Sr3CaRuO6 in R-3c by ML-r²SCAN => hole mass 3.5 m_e
Bi$_4$O$_5$I$_2$ in No. 4 by ML-r²SCAN => hole mass 2.31 m_e
B2PoF6 in P31 by ML-r2SCAN+U => hole mass 2.20 m_e
Na$_2$CdSnS$_4$ (sodium cadmium tin sulfide) in No. 31 by ML-r²SCAN => hole mass 1.80 m_e
Mg$_3$Al$_4$B$_3$P$_3$O$_{21}$ in No. 75 by ML-r²SCAN => hole mass 9.7 m_e
InClO$_2$ in No. 63 by ML-r²SCAN => hole mass 1.40 m_e
Gd$_2$WO$_6$ (gadolinium tungsten oxide) in No. 13 by ML-r²SCAN => hole mass 6.1 m_e
Cr4In4O11 in Pbam by ML-r2SCAN+U => hole mass 7.1 m_e
CoMnSeO6 in C2/c by ML-r2SCAN+U => hole mass 2.76 m_e
LiRbThBr$_6$ (lithium rubidium thorium bromide) in No. 163 by ML-r2SCAN+rVV10 => hole mass 11.3 m_e
SiAs$_4$O$_{12}$ in No. 65 by ML-r²SCAN => hole mass 2.27 m_e
BiSb$_3$S$_6$ in No. 11 by ML-r2SCAN+rVV10 => hole mass 1.28 m_e
LiAlZnCl$_2$F$_4$ in No. 139 by ML-r²SCAN => hole mass 2.42 m_e
N$_{12}$H$_8$F$_2$OCl in No. 2 by ML-r2SCAN+rVV10 => hole mass 14.3 m_e
Gd$_4$Ga$_2$O$_9$ (gadolinium gallium oxide) in No. 14 by ML-r2SCAN+U => hole mass 10.5 m_e
KHgVS$_3$ (potassium mercury vanadium sulfide) in No. 11 by ML-r²SCAN => hole mass 2.00 m_e
Ti-Ni-Sn compound TiNiSn in No. 216 by ML-r²SCAN => hole mass 1.33 m_e
Li$_5$V$_2$N$_5$ (lithium vanadium nitride) in No. 12 by ML-r²SCAN => hole mass 1.34 m_e
SnI4 in I41/amd by ML-r²SCAN => hole mass 1.81 m_e
PrSmCdO$_4$ (praseodymium samarium cadmium oxide) in No. 70 by ML-r2SCAN+U => hole mass 2.36 m_e
ZnK₃B₅S₁₀ in Imm2, no. 44 by ML-r²SCAN => hole mass 2.78 m_e
Cs2Se in P1 by ML-r2SCAN+rVV10 => hole mass 3.9 m_e
Ag$_2$Pu$_2$O$_7$ (silver plutonium oxide) in No. 12 by ML-r2SCAN+U => hole mass 2.63 m_e
MgF2 in P42/mnm by ML-r²SCAN => hole mass 4.1 m_e